Estimated by a model fitted to DFT

- trigonal MgBe$_2$N$_2$(0001) on top of orthorhombic BaCO$_3$(100): estimated r2SCAN+rVV10 ideal work of separation 0.7 J m-2
- P63/mmc Ti(10-10) on Fd-3m NdMg2(110): estimated r2SCAN+rVV10 ideal work of separation 2.8 J m-2